Chlorine on the oxygen site in Ca8Ti15SnO40 (calcium titanium tin oxide) (Cm, no. 8) (under the most favorable growth conditions for the defect) was studied in ML-r²SCAN with HSE06 band edges (remark: further charges may be stable), where its E_f(q = +1, EF = E_VBM) equals -2.1 eV.

Within ML-r²SCAN+rVV10 with HSE06 band edges, Cu on Cd's site in Cd3Te2Se (Cc) (in the growth that favours it most) (remark: further charges may be stable) is found to have an E_f(q = +1, EF = E_VBM) of 0.9 eV.

Interstitial hydrogen in Sr11Ga14O32 (strontium gallium oxide) (C2, no. 5) (under the most favorable growth conditions for the defect) was studied in ML-r²SCAN with HSE06 band edges (remark: further charges may be stable), where its E_f(q = +1, EF = E_VBM) equals -2.2 eV.

Within ML-r²SCAN with HSE06 band edges, Se on F's site in BaGeF6 (R-3m) (in the growth that favours it most) (remark: further charges may be stable) is found to have an E_f(q = +1, EF = E_VBM) of -0.9 eV.

Within ML-r²SCAN+rVV10 with HSE06 band edges, interstitial H in Ba2OTe (P4/nmm) (in the growth that favours it most) (remark: further charges may be stable) is found to have an E_f(q = +1, EF = E_VBM) of -0.8 eV.

A vacant tellurium site in Rh2TeO6 (P321, no. 150) (under the most favorable growth conditions for the defect) was studied in ML-r²SCAN with HSE06 band edges (remark: further charges may be stable), where its E_f(q = +1, EF = E_VBM) equals 6.1 eV.

Interstitial hydrogen in Ba7Zr(BO3)6 (R-3, no. 148) (under the most favorable growth conditions for the defect) was studied in ML-r²SCAN with HSE06 band edges (remark: further charges may be stable), where its E_f(q = +1, EF = E_VBM) equals -1.6 eV.

Within ML-r²SCAN with HSE06 band edges, nitrogen on the oxygen site in NaErO2 (sodium erbium oxide) (C2/c, no. 15) (under the most favorable growth conditions for the defect) (remark: further charges may be stable) is found to have an E_f(q = +1, EF = E_VBM) of 0.6 eV.

Within ML-r²SCAN with HSE06 band edges, iron on the lithium site in Li4GeO4 (Cmcm, no. 63) (under the most favorable growth conditions for the defect) (remark: further charges may be stable) is found to have an E_f(q = +1, EF = E_VBM) of -2.1 eV.

Interstitial hydrogen in LaTa3O9 (lanthanum tantalum oxide) (C2/m, no. 12) (under the most favorable growth conditions for the defect) was studied in ML-r²SCAN with HSE06 band edges (remark: further charges may be stable), where its E_f(q = +1, EF = E_VBM) equals -2.4 eV.

Within ML-r²SCAN with HSE06 band edges, indium on the cadmium site in Cu2CdGeSe3S (Cm, no. 8) (under the most favorable growth conditions for the defect) (remark: further charges may be stable) is found to have an E_f(q = +1, EF = E_VBM) of -0.2 eV.

Arsenic on the germanium site in CuInGeSe4 (I-4, no. 82) (under the most favorable growth conditions for the defect) was studied in ML-r²SCAN+rVV10 with HSE06 band edges (remark: further charges may be stable), where its E_f(q = +1, EF = E_VBM) equals 0.2 eV.

Within ML-r²SCAN with HSE06 band edges, interstitial hydrogen in LiAsF6 (R-3, no. 148) (under the most favorable growth conditions for the defect) (remark: further charges may be stable) is found to have an E_f(q = +1, EF = E_VBM) of -3.6 eV.

Fluorine on the selenium site in KCuSe (potassium copper selenide) (Pnma, no. 62) (under the most favorable growth conditions for the defect) was studied in ML-r²SCAN+rVV10 with HSE06 band edges (remark: further charges may be stable), where its E_f(q = +1, EF = E_VBM) equals 1.5 eV.

Nd on Hg's site in CuHg2InS4 (Pmn21) (in the growth that favours it most) was studied in ML-r²SCAN with HSE06 band edges (remark: further charges may be stable), where its E_f(q = +1, EF = E_VBM) equals 0.5 eV.

Within ML-r²SCAN with HSE06 band edges, strontium on the oxygen site in BaSi4O9 (P-6c2, no. 188) (under the most favorable growth conditions for the defect) (remark: further charges may be stable) is found to have an E_f(q = +1, EF = E_VBM) of 1.2 eV.